Machine-learning estimates, not calculations

1. R32 Ni3Se2(10-11) on P4/nmm SnO(001): ML-r2SCAN+rVV10 (remark: this method failed a lab check: work of separation) ideal work of separation 0.6 J/m^2
2. CsS (101) grown on zinc telluride (100): ML-r2SCAN+rVV10 ideal work of separation 0.5 J/m^2
3. P4/nmm LaSF(001) on Pnma AlO2H(100): ML-r2SCAN+rVV10 ideal work of separation 0.3 J/m^2
4. argon (100) grown on barium fluoride (111): ML-r2SCAN+rVV10 ideal work of separation 0.1 J/m^2
5. magnesium titanate (01-12) grown on RbAgO (110): ML-r2SCAN+rVV10 ideal work of separation 0.6 J/m^2
6. Hf(0001) on MoN-ended MoN(11−20) (δ-MoN structure): ML-r2SCAN+rVV10 (remark: this method has passed no lab check, and failed one on pairs that react) ideal work of separation 4.7 J/m^2
7. trivanadium silicide (100) grown on arsenic (0001): ML-r2SCAN+rVV10 ideal work of separation 2.5 J/m^2
8. Fd-3m HfW2(111) on P63/mmc Ti3AlC2(0001): ML-r2SCAN+rVV10 ideal work of separation 5.7 J/m^2
9. hexagonal molybdenum ditelluride (0001) grown on CdZnTe2 (112) [zincblende (110)]: ML-r2SCAN+rVV10 ideal work of separation 0.2 J/m^2
10. Pnma YAlO3(001) on Cmcm SnSe(010): ML-r2SCAN+rVV10 ideal work of separation 0.5 J/m^2
11. monoclinic molybdenum dioxide (10-1) grown on silver cobalt oxide (0001): ML-r2SCAN+rVV10 (remark: this method failed a lab check: work of separation) ideal work of separation 1.3 J/m^2
12. P-6m2 NbN(10-10) on P-6m2 MoC(10-10): ML-r2SCAN+rVV10 ideal work of separation 3.1 J/m^2